Compound  Symmetry  Case  Theory  Remark  Result
monoclinic Ba3As14 (barium arsenide)  P2_1/c  S_As defect  ML-HSE  further charges may be stable  transition level above valence band (+1/0) 1.08 eV
As28H28N2O8  P-1  -  ML-r²SCAN+rVV10  -  energy of formation -0.35 eV/atom
AlAs0.875P0.125/In0.125Ga0.875As0.375P0.625 grown on GaAs(001)  -  -  ML-HSE06 + SOC  this method failed a lab check  hole barrier from the first layer into the second -0.41 eV
rhombohedral Sc6WO12 (scandium tungsten oxide)  R-3  -  ML-r²SCAN  -  electronic permittivity by r2SCAN 4.76